ML estimates for possibly hypothetical materials (not simulated directly).

crystal; space group; theory; result
BaTmCo7P4O21; P1; ML-r²SCAN+U and HSE06; electronic part of the relative permittivity (εel) 3.3
BaSe2F10; C2/c; ML-HSE06; electronic part of the relative permittivity (εel) 2.4
tetragonal YZrO₂N; P4/m; ML-r2SCAN; high-frequency dielectric constant ε∞ (r2SCAN) 4.8
Cu6Sn2H6O5; P1; ML-r2SCAN; high-frequency dielectric constant ε∞ (r2SCAN) 6.7
hexagonal SrGa₂Te₄; P6₃22; ML-HSE06; electronic part of the relative permittivity (εel) 7.5
triclinic NaSiBO₄; P1; ML-HSE06; electronic part of the relative permittivity (εel) 2.5
triclinic CaZnHg₂S₄; P1̄; ML-r2SCAN; high-frequency dielectric constant ε∞ (r2SCAN) 5.9
tetragonal MoTeSe; P4₂/ncm; ML-HSE06, on the structure from r²SCAN+rVV10; electronic contribution to the relative permittivity at the HSE06 level 14
La3Bi5O12; I-43m; ML-r2SCAN; electronic part of the relative permittivity (εel) 4.7
rhombohedral CdGa₄P₄S; R3m; ML-r²SCAN and r²SCAN+rVV10; electronic part of the relative permittivity (εel) 9
trigonal NaCo₂F₆; P312; ML-r²SCAN+U and HSE06; electronic part of the relative permittivity (εel) 2.4
monoclinic CaCdFe₂P₄S₇O₇; C2/c; ML-HSE06; electronic part of the relative permittivity (εel) 3.7
K2Zn4Mn2Si4O15; Imm2; ML-r²SCAN+U and HSE06; electronic part of the relative permittivity (εel) 2.7
monoclinic SnGeSe₄O₁₂; P2₁/c; ML-HSE06, on the structure from r²SCAN; electronic contribution to the relative permittivity at the HSE06 level 3.3
hexagonal NaBr; P6₃mc; ML-r²SCAN and r²SCAN+rVV10; electronic part of the relative permittivity (εel) 2.4
tetragonal Mg₂GeS₄; I4̄; ML-r2SCAN; electronic part of the relative permittivity (εel) 4.5